Estimates from a network trained on simulations for known or invented materials:

glassy Al2O3/ZrO2-doped HfO2 (7 mol% Al2O3 and 5.3 mol% ZrO2) / ML-r2SCAN+rVV10 (remark: a learned potential made the glass) / material density 8.71 g/cm3
glassy Al0.4Si0.35Zr0.25O0.72N0.72 / ML-r2SCAN+rVV10 (remark: a learned potential made the glass) / material density 3.76 g/cm3
amorphous Ni51Al49 oxide / ML-r2SCAN+rVV10 (remark: a learned potential made the glass) / material density 4.17 g/cm3
glassy Al2O3-ZrO2-HfO2 (molar ratio 40.8:53.5:5.6) / ML-r2SCAN+rVV10 (remark: a learned potential made the glass) / material density 4.52 g/cm3
glassy Ga2O3-SnO2-ZnO (molar ratio 39.9:47.6:12.6) / ML-r2SCAN+rVV10 (remark: a learned potential made the glass) / material density 5.87 g/cm3
glassy Si0.94B0.06O0.34N1.08 / ML-r2SCAN+rVV10 (remark: a learned potential made the glass) / material density 2.89 g/cm3
amorphous Fe78B15Ta7 / ML-DFT (r2SCAN) (remark: a learned potential made the glass) / material density 8.50 g/cm3
glassy Al2O3-ZnO (molar ratio 41.8:58.2) / ML-r2SCAN+rVV10 (remark: a learned potential made the glass) / material density 3.94 g/cm3